* crystalline Ir3Ru/amorphous Al2O3, with 2 O/nm² at the interface: ML-r²SCAN (remark: a learned potential made the glass) unrelaxed work of separation 1.40 J/m²
* SrI2 in Pbca, (001) surface: ML-r²SCAN ionization potential 6.58 eV
* Sr2MgZnAs2 in P-3m1: ML-r²SCAN bulk modulus 44.2 GPa
* Ca2ZrTiO6 in P21/c, neutral O vacancy, O-rich: ML-r²SCAN formation energy 6.51 eV
* Ga3GeAsS3 in P4_2: ML-r²SCAN+rVV10 (remark: without LO-TO splitting) highest zone-center phonon frequency 364 cm⁻¹
* La2Se5 in Cmcm, neutral Se vacancy, Se-rich: ML-r²SCAN+rVV10 formation energy 0.48 eV
* crystalline Hf3WN4/amorphous ZrO2, with 4.5 O/nm² at the interface: ML-r²SCAN (remark: a learned potential made the glass; this method failed a lab check) effective work function 3.93 eV
* amorphous Sb93Sc7 oxynitride with 19% N: ML-r²SCAN (remark: a learned potential made the glass) formation energy -1.51 eV/atom
* P4_2/nmc Nb4O5(101)/Pm-3m VRh3(100): ML-r²SCAN+rVV10 (remark: this method failed a lab check) work of separation 3.66 J/m²
* V3GaH2 in Ama2, (100) face: ML-RPBE adsorption energy of H by RPBE -0.51 eV
* BaSrIn2Se5 in Cmc2_1: ML-HSE electronic permittivity 6.10
* Ba5Li12In2Bi2Sb8 in Pbam, O dopant on a Sb site (O_Sb): ML-r²SCAN with HSE06 band edges (remark: further charges may be stable) transition level above valence band (0/-1) 0.29 eV
* Cd2SeS in I-42d: ML-HSE06+D3 formation energy -0.72 eV per atom
* AgRhSCl2 in Cmcm: ML-r²SCAN+rVV10 estimated band gap 0.79 eV
* amorphous Nd0.5Zr0.5O1.5N0.17 on monolayer MoSe2: ML-r²SCAN with hybrid band edges (remark: a learned potential made the glass; this method failed a lab check; 4f levels left out) electron barrier 2.63 eV
* Ac2GaN3 in C2/c, Ga on the N site (Ga_N): ML-r²SCAN with HSE06 band edges (remark: further charges may be stable) transition level above valence band (0/-1) 1.76 eV
* MgZrRh4Zn2 in P4/mmm: ML-r²SCAN formation energy -0.68 eV per atom
* ZrMoSr in I4/mmm: ML-r²SCAN bulk modulus 43.4 GPa
* BaGdAuSe3 in Cmcm: ML-r²SCAN+rVV10 bulk modulus 51.3 GPa
* monolayer Bi2Te3 on Au(110): ML-r²SCAN+rVV10 with HSE06 band edges (remark: this method failed a lab check) electron barrier -0.67 eV
* K2AgBr2F2 in Cmce: ML-r²SCAN hole mass 2.00 m_e
* Zr2Nb3Sn3 in I4/m, (211) face: ML-r²SCAN work function 4.02 eV
* Ti5Sm2C3 in R-3m, (0001) face: ML-r²SCAN adsorption energy of O by r2SCAN -3.70 eV
* I4/mcm Zr2Si(211)/R-3m Ba2NF(01-12): ML-r²SCAN+rVV10 (remark: this method failed a lab check) work of separation 1.23 J/m²